Neither calculated nor measured, every value below is a machine-learned model's estimate of what the named method would find. Some random noise has been added.

If you need the binding energy (positive = bound) for neutral defects for the complex formed by a substitutional Ba impurity at the Zn site and B at an interstitial site in zinc-blende ZnS (F4̄3m), surrogate HSE gives 0.6 eV.
As for Bi(0001) bonded to MoN-terminated δ-MoN-type MoN(11-20) with a sheet density of 5.4e14 N atoms per cm² in between (remark: this method has passed no lab check, and failed one on pairs that react), the relaxed adhesion energy (work per area to split the interface, minimized over which surface keeps the impurity) with surrogate r2SCAN+rVV10 comes out at 0.9 J/m².
The predicted interfacial segregation energy (energy at the preferred interface site, taking the semiconductor interior as zero) for one Cu atom in an interstitial position at the interface between BaSi6 and Si(001) (remark: an idealized interface), using surrogate r²SCAN, is -1.4 eV.
The pairing energy (> 0 is attractive) for neutral defects obtained with surrogate HSE for Si on Ga's site next to interstitial Ta in wurtzite GaN (P63mc) is 0.2 eV.
According to surrogate r²SCAN, the segregation energy (dopant energy at the best interface site minus that inside the semiconductor) for substitutional Zn at the interface of Sb on Si(110) (remark: an idealized interface) equals -0.81 eV.
When the H_Ge–Ta_Ge center in diamond-cubic germanium (Fd3̄m) is treated with surrogate HSE, the binding energy (positive if they attract) (between neutral defects) is about 2.5 eV.
Evaluating the pairing energy for neutral defects (positive means attraction) for a Zn–Na defect pair (Zn(i)–Na(i)) in baddeleyite (ZrO2) with surrogate HSE gives 0.8 eV.
